Estimates for ideal, clean interfaces

Calculations on Zr(10-10) [P63/mmc] deposited on Ni3C(01-12) [R-3c] with estimated r2SCAN+rVV10 yield an interface separation energy of 4.6 J/m2. Calculations on MgBe2N2(0001) [P-3m1] deposited on Si(111) [Fd-3m] with estimated r2SCAN+rVV10 yield an interface separation energy of 1 J/m2. With estimated r2SCAN+rVV10, we obtain for Pnnm NiSb2(010) on I-42m Zr3GeO8(101) (remark: this method failed a lab check: work of separation) an interface separation energy of 0.7 J/m2. Calculations on rock salt-type BaO(110) covered by In(101) with estimated r2SCAN+rVV10 (remark: this method failed a lab check: a work of adhesion's change between two substrates) yield a work of interfacial separation per unit area of 1 J/m2. Calculations on Pm-3m Mg3NF3(100) on Fm-3m KBr(100) with estimated r2SCAN+rVV10 yield an interface separation energy of 0.3 J/m2. Calculations on Mg(0001) [P63/mmc] deposited on LuMg(111) [Pm-3m] with estimated r2SCAN+rVV10 yield an interface separation energy of 1.8 J/m2. Calculations on ilmenite-type ZnTiO3(10−14) covered by Mo(110) with estimated r2SCAN+rVV10 (remark: this method failed a lab check: a work of adhesion's change between two substrates) yield a work of interfacial separation per unit area of 2.1 J/m2. Calculations on Sm2O2Te(103) [I4/mmm] deposited on CaCl2(110) [Pnnm] with estimated r2SCAN+rVV10 yield an interface separation energy of 0.7 J/m2. With estimated r2SCAN+rVV10, we obtain for Re(10-10) [P63/mmc] deposited on Y3Ge5(010) [Fdd2] an interface separation energy of 3.3 J/m2. Calculations on Sc3InN(110) [Pm-3m] deposited on AgAlTe2(101) [I-42d] with estimated r2SCAN+rVV10 (remark: this method failed a lab check: work of separation) yield an interface separation energy of 1.8 J/m2. Calculations on Ru4Si3(001) [Pnma] deposited on LaAlO3(01-12) [R-3c] with estimated r2SCAN+rVV10 (remark: this method failed a lab check: work of separation) yield an interface separation energy of 1.6 J/m2. Calculations on Pd2Ge(10-10) [P-62m] deposited on ZrO2(11-1) [P21/c] with estimated r2SCAN+rVV10 (remark: this method failed a lab check: work of separation) yield an interface separation energy of 1.1 J/m2. Calculations on P63/mmc Ti3AlC2(0001) on I-42d MgSiAs2(100) with estimated r2SCAN+rVV10 (remark: this method failed a lab check: work of separation) yield an interface separation energy of 3.5 J/m2. With estimated r2SCAN+rVV10, we obtain for Ir(111) on NbB(010) (CrB structure) (remark: this method has passed no lab check, and failed one on pairs that react) a work of interfacial separation per unit area of 5.5 J/m2. With estimated r2SCAN+rVV10, we obtain for ThNi2(0001) [P6/mmm] deposited on FePt(101) [P4/mmm] an interface separation energy of 3.7 J/m2. Calculations on Pt(111) [Fm-3m] deposited on Ni3Si(111) [Pm-3m] with estimated r2SCAN+rVV10 yield an interface separation energy of 4.3 J/m2.